Calculated results with some random noise added

zinc-blende ZnSe, vacancy-mediated N_Se (V_Se partner) in charge state -1 by approximate HSE06 → kinetic barrier to long-range diffusion (in all three dimensions) 3.19 eV
BN (P63/mmc), As in interstitial configuration with charge +1, hexagonal, unpaired electrons: 2 by approximate r2SCAN → migration barrier (within the (0 0 1) plane) 0.08 eV
GeO2, interstitial Zr atom carrying total charge +4, α-quartz by approximate r2SCAN → energy barrier for diffusion (excluding formation) (along [0 0 1]) 1.29 eV
GaSb (F-43m), -3 state of Ga-site Al with an adjacent Ga vacancy, zinc-blende by approximate r2SCAN → energy barrier for diffusion (excluding formation) (in all three dimensions) 1.87 eV
SiC (F-43m), vacancy-assisted P on Si sites (with V_Si) with charge +1, 3C by approximate r2SCAN (remark: In r2SCAN the search met a form with two or more host atoms on other elements' sites, 3.4 eV under the path's top; The program warned of excitonic_instability at the lowest form or on the highest hop, so an electronic state may not be the lowest; At the highest saddle the closed shell isn't the lowest electronic state; If the spin changes on the way, to 2 unpaired electrons, the barrier in r2SCAN could be as low as 5.68 eV; If the spin changes on the way, to 2 unpaired electrons, the barrier in HSE06 could be as low as 6.40 eV) → migration barrier (in all three dimensions) 6.2 eV
diamond, diffusing Ag interstitials in charge state 0, unpaired electrons: 3 by approximate r2SCAN (remark: If the spin changes on the way, to 1 unpaired electrons, the barrier in r2SCAN could be as low as 4.51 eV; If the spin changes on the way, to 1 unpaired electrons, the barrier in HSE06 could be as low as 4.36 eV) → migration enthalpy (in all three dimensions) 6.65 eV
zircon, ZrSiO4, +1 state of diffusing Au interstitials by approximate r2SCAN → hopping barrier for long-range diffusion (along [0 0 1]) 0.23 eV
BeO (P63mc), Be-site Li with an adjacent Be vacancy in charge state -3, wurtzite by approximate HSE06 (remark: The guest and the vacancy have formal charges of one sign, so they may repel, and be kept together only by the definition) → kinetic barrier to long-range diffusion (within the (0 0 1) plane) 2.03 eV
LaAlO3 (R-3c), F atom at an interstitial site in charge state +1, rhombohedral by approximate HSE06 (remark: r2SCAN's barrier changed by +0.34 eV from the smaller supercell to the larger, so it may not be converged in the cell's size; At the highest saddle the closed shell isn't the lowest electronic state) → activation energy for migration (within the (0 0 1) plane) 3.33 eV
CdTe (F-43m), vacancy-mediated Al diffusion, zinc-blende, on Cd's site, paired with a vacancy of Cd, charge -1 by approximate HSE06 → migration energy (in all three dimensions) 1.61 eV
zinc-blende AlAs, Si on interstitial sites [0] by approximate r2SCAN (remark: At the highest saddle the closed shell isn't the lowest electronic state; If the spin changes on the way, to 2 unpaired electrons, the barrier in r2SCAN could be as low as 0.52 eV) → migration energy (in all three dimensions) 0.85 eV
Al2O3, Si atom at an interstitial site with charge +4, θ-phase by approximate r2SCAN (remark: In r2SCAN a form with the displaced host atom further from the guest, or the host further rearranged, lies up to 0.2 eV below the lowest compact form) → hopping barrier for long-range diffusion (along [0 1 0]) 1.8 eV
CaF2, In_Ca with a neighbouring V_Ca with charge -1, fluorite-type by approximate r2SCAN → diffusion barrier (in all three dimensions) 2.49 eV
Y3Al5O12, vacancy-mediated Cl_O (V_O partner) in charge state +1, garnet by approximate r2SCAN (remark: At the highest saddle the closed shell isn't the lowest electronic state) → energy barrier for diffusion (excluding formation) (in all three dimensions) 3.6 eV
WSe2 (P63/mmc), Mo migration by the interstitial mechanism, bulk 2H, charge +1, unpaired electrons: 5 by approximate r2SCAN → activation energy for migration (within the (0 0 1) plane) 0.2 eV
MgO (Fm-3m), Li_Mg bound to a nearest-neighbour Mg vacancy in the -3 charge state, rock-salt by approximate HSE06 (remark: The guest and the vacancy have formal charges of one sign, so they may repel, and be kept together only by the definition) → diffusion barrier (in all three dimensions) 0.8 eV
TiO2 (I41/amd), interstitial calcium diffusion, anatase, charge +2 by approximate r2SCAN → migration barrier (in all three dimensions) 0.84 eV
SrTiO3 (I4/mcm), interstitial Br diffusion, tetragonal, charge +1 by approximate r2SCAN (remark: The lowest form's or the saddle's largest moves, in the smaller cell and then in HSE06, add up to over 0.8 Å, so HSE06's value is less sure) → rate-limiting migration barrier (in all three dimensions) 0.8 eV
SiO2 (P3221), interstitial Sb diffusion, α-quartz, charge -1 by approximate r2SCAN (remark: r2SCAN's barrier changed by +0.34 eV from the smaller supercell to the larger, so it may not be converged in the cell's size; The lowest form's or the saddle's largest moves, in the smaller cell and then in HSE06, add up to over 0.8 Å, so HSE06's value is less sure) → migration barrier (along [0 0 1]) 1.54 eV